{"compound": "body-centered cubic W(110)/monoclinic ZrO2(110) junction", "method": "ML-r2SCAN+rVV10", "remark": "this method failed a lab check", "work of separation [J/m²]": 1.89}
{"compound": "La2RhAu", "space_group": "No. 166", "method": "ML-DFT-r2SCAN", "plasma frequency [eV]": 3.96}
{"compound": "Sr2Ca3Mg3Cl16", "space_group": "R-3m", "method": "ML-r2SCAN+rVV10", "hole mass [m_e]": 3.8}
{"compound": "WN/4H-SiC(0001) interface", "method": "ML-r2SCAN with HSE06 band edges", "remark": "this method failed a lab check", "electron barrier [eV]": 0.95}
{"compound": "Sc3Zr2B4P3", "space_group": "No. 194", "method": "ML-DFT-r2SCAN", "bulk modulus [GPa]": 160}
{"compound": "Ag4Al", "space_group": "I4/m", "method": "ML-DFT-r2SCAN", "bulk modulus [GPa]": 108}
{"compound": "Ca8As5Br", "space_group": "No. 82", "system": "(1 0 0)-oriented surface", "method": "ML-DFT-r2SCAN", "ionization potential [eV]": 3.88}
{"compound": "1L MoSSe (S side down)/Pb(111) interface", "method": "ML-r2SCAN+rVV10 with HSE06 band edges", "remark": "this method failed a lab check", "electron barrier [eV]": 0.24}
{"compound": "MgTe5", "space_group": "No. 154", "method": "ML-DFT-r2SCAN", "shear modulus [GPa]": 11.8}
{"compound": "HfSiO4 covered by PbSn, interfacial oxygen 7 nm⁻²", "method": "ML-DFT-r2SCAN", "remark": "a learned potential made the glass", "unrelaxed work of separation [J/m²]": 1.80}
{"compound": "ZrRh2", "space_group": "No. 139", "method": "ML-DFT-r2SCAN", "formation energy [eV/atom]": -0.75}
{"compound": "LaTaO4", "space_group": "No. 88", "system": "Fe_La center", "method": "ML-DFT-HSE06", "remark": "further charges may be stable", "transition level above valence band (+1/0) [eV]": 0.66}
{"compound": "41.9SrO-37.7SiO2-15.7MgO-4.7La2O3 glass (mol%)", "method": "ML-DFT-HSE06", "remark": "a learned potential made the glass", "predicted gap with tail states [eV]": 5.23}
{"compound": "Sb4ZnO9", "space_group": "No. 13", "system": "(0 1 0)-oriented surface", "method": "ML-DFT-r2SCAN", "ionization potential [eV]": 6.59}
{"compound": "InAg7", "space_group": "No. 12", "method": "ML-DFT-r2SCAN", "shear modulus [GPa]": 28.2}
{"compound": "TiSe", "space_group": "P-6m2", "method": "ML-DFT-r2SCAN", "resistivity at 300 K [μΩ cm]": 40.9}
{"compound": "Na2PdH6", "space_group": "No. 64", "method": "ML-DFT-r2SCAN", "electron effective mass [m_e]": 0.49}
{"compound": "Rb3NpPo2Bi3S10", "space_group": "No. 166", "method": "ML-r2SCAN+rVV10", "hole mass [m_e]": 2.67}
{"compound": "WSi2(110)/BaSi2O5(100) interface", "method": "ML-r2SCAN+rVV10 with HSE06 band edges", "remark": "this method failed a lab check", "electron barrier [eV]": 3.11}
{"compound": "junction between PbZrO3 and LaLuO3, pseudomorphic on SrHf0.75Ti0.25O3(001)", "method": "an ML model of a dielectric-dependent hybrid + spin-orbit coupling", "remark": "this method failed a lab check", "hole barrier from the first layer into the second [eV]": 0.31}
{"compound": "TiSnO4", "space_group": "No. 13", "method": "ML-DFT-HSE06", "predicted band gap [eV]": 4.34}
{"compound": "Sr3Ni2Ir9", "space_group": "P1", "method": "ML-DFT-r2SCAN", "predicted band gap [eV]": 0.00}
{"compound": "AuHg8As15", "space_group": "No. 8", "method": "ML-r2SCAN+rVV10", "predicted band gap [eV]": 0.00}
{"compound": "junction between NaSbO3 and SrSnO3, pseudomorphic on SrHf0.25Ti0.75O3(001)", "method": "an ML model of a dielectric-dependent hybrid + spin-orbit coupling", "remark": "this method failed a lab check", "hole barrier from the first layer into the second [eV]": -0.02}